A fitted model's guesses for materials that may not exist (not calculations)

ML-r2SCAN+rVV10 run on Pt₈Zn₂Se₅S₅ (P-1, no. 2), temperature: 300 finished: Tr(κL)/3 of the isotopically pure material at 300 K (BTE, r2SCAN functional) = 15 W/(m K)
ML-DFT (r2SCAN) run on CaCl₂ (Pnma, no. 62) finished: Tr(κL)/3 of the isotopically pure material at 300 K (BTE, r2SCAN functional) = 1.6 W/(m K)
ML-r2SCAN+rVV10 run on Cd₂BaSb₂ (P-3m1, no. 164), at 300 K finished: lattice thermal conductivity κ_pure of isotopically pure material = 2.8 W/(m K)
ML-DFT (r2SCAN) run on Be4TiN4 (C2/c), at 300 K finished: lattice thermal conductivity κ_pure of isotopically pure material = 18 W/(m K)
ML-DFT (r2SCAN) run on Mg₂₇Te₂₃S₄ (F-43m, no. 216) finished: Tr(κL)/3 of the isotopically pure material at 300 K (BTE, r2SCAN functional) = 6 W/(m K)
ML-r2SCAN+rVV10 run on Ga₂Co₂P₃Pd₃S₉ (Pbcn, no. 60), at 300 K finished: lattice thermal conductivity κ_pure of isotopically pure material = 7 W/(m K)
ML-r2SCAN+rVV10 run on Ti₂KSe₃ (P-6m2, no. 187), at 300 K finished: lattice thermal conductivity κ_pure of isotopically pure material = 4 W/(m K)
ML-r2SCAN+rVV10 run on BaCdS2 (I-42d), temperature: 300 finished: Tr(κL)/3 of the isotopically pure material at 300 K (BTE, r2SCAN functional) = 0.9 W/(m K)